The ML-estimated elastic constant C13 of FeF is of order 61 gigapascals.